Machine-learning estimates, not calculations

formula; theory; interfacial work of separation [J m-2]
Sc2Se3(001)/BaF2(110) junction; ML-estimated r2SCAN+rVV10; 0.94
HfB2(10-11)/Ti2GaN(0001) junction; ML-estimated r2SCAN+rVV10; 4.44
orthorhombic CsPbBr3(010)/BaCu2O2(001) junction; ML-estimated r2SCAN+rVV10; 0.9
P63/mmc Zr(0001) on Cmcm CaAg(001); ML-estimated r2SCAN+rVV10; 2.08